ML-DFT-r2SCAN predicts that YZn$_4$Ge$_2$ [Pnma] has a vibrational free energy (100 K) of 20 meV/atom. ML-DFT-r2SCAN gives KRh(PO$_4$)$_2$ [P-1] a vibrational free energy (100 K) of 84 meV/atom. ML-DFT-r2SCAN predicts that NaAgSnS$_3$ [Cc] has a vibrational free energy (100 K) of 25 meV/atom. ML-r2SCAN+rVV10 gives RuOF$_2$ [Immm] a vibrational free energy (100 K) of 66 meV/atom. ML-DFT-r2SCAN gives Hf$_4$Cd$_2$N [Fd-3m] a vibrational free energy (100 K) of 26 meV/atom. ML-r2SCAN+U gives Mg$_8$Mn$_3$S$_{11}$ [R-3m] a vibrational free energy (100 K) of 38 meV/atom. ML-r2SCAN+rVV10 predicts that NaHgCl$_3$ (sodium trichloromercurate) [Pnma] has a vibrational free energy (100 K) of 16 meV/atom. ML-r2SCAN+rVV10 predicts that C$_{32}$H$_{32}$Br$_2$N$_4$Pd [P-1] has a vibrational free energy (100 K) of 207 meV/atom. ML-DFT-r2SCAN gives Ti$_2$Ni$_{21}$Ge$_6$ [Fm-3m] a vibrational free energy (100 K) of 34 meV/atom. ML-DFT-r2SCAN predicts that Na$_2$BaPbO$_4$ [I-42m] has a vibrational free energy (100 K) of 42 meV/atom. ML-DFT-r2SCAN gives BaFe$_2$S$_4$ [I422] a vibrational free energy (100 K) of 33 meV/atom. ML-DFT-r2SCAN predicts that Na$_{14}$Sr$_2$O$_9$ [P-3] has a vibrational free energy (100 K) of 43 meV/atom. ML-DFT-r2SCAN gives BaRu2O6 [P-31m] a vibrational free energy (100 K) of 63 meV/atom. ML-r2SCAN+rVV10 predicts that PdS$_2$ (palladium disulfide) [Pbca] has a vibrational free energy (100 K) of 42 meV/atom. ML-r2SCAN+rVV10 gives K$_2$NaCrF$_6$ [P-4m2] a vibrational free energy (100 K) of 43 meV/atom. ML-DFT-r2SCAN predicts that Mg$_3$PdW$_9$Si$_5$ [P-62m] has a vibrational free energy (100 K) of 38 meV/atom. ML-DFT-r2SCAN gives NaLaO2 [Cc] a vibrational free energy (100 K) of 42 meV/atom. ML-DFT-r2SCAN predicts that Lu6PtO12 [R-3] has a vibrational free energy (100 K) of 56 meV/atom. ML-r2SCAN+U predicts that CsAsOF$_3$ [Pbam] has a vibrational free energy (100 K) of 44 meV/atom. ML-r2SCAN+rVV10 gives LiAlCl4 [P-1] a vibrational free energy (100 K) of 35 meV/atom. ML-DFT-r2SCAN gives In3Y13O24 [I41/amd] a vibrational free energy (100 K) of 58 meV/atom. ML-r2SCAN+rVV10 gives CuAlGeS$_4$ [I-4] a vibrational free energy (100 K) of 43 meV/atom. ML-DFT-r2SCAN predicts that YGa$_3$N$_4$ [Cm] has a vibrational free energy (100 K) of 67 meV/atom. ML-DFT-r2SCAN predicts that Ho3Ga5O12 [Ia-3d] has a vibrational free energy (100 K) of 66 meV/atom. ML-DFT-r2SCAN gives Ba$_3$N [P6$_3$22] a vibrational free energy (100 K) of 10 meV/atom. ML-r2SCAN+U predicts that ZnGaOF$_3$ [Pbam] has a vibrational free energy (100 K) of 56 meV/atom. ML-r2SCAN+U gives CoTi$_4$O$_8$ [P-1] a vibrational free energy (100 K) of 69 meV/atom. ML-DFT-r2SCAN predicts that La$_9$Be$_3$In$_2$BS$_7$O$_{14}$ [P2$_1$] has a vibrational free energy (100 K) of 56 meV/atom. ML-DFT-r2SCAN predicts that PoPt$_4$Se$_4$ [Pcca] has a vibrational free energy (100 K) of 22 meV/atom. ML-DFT-r2SCAN predicts that Hf2B3 [Cmcm] has a vibrational free energy (100 K) of 76 meV/atom. ML-DFT-r2SCAN gives Lu$_3$TaO$_7$ [C222$_1$] a vibrational free energy (100 K) of 59 meV/atom. ML-DFT-r2SCAN gives BaCO3 [Pnma] a vibrational free energy (100 K) of 91 meV/atom.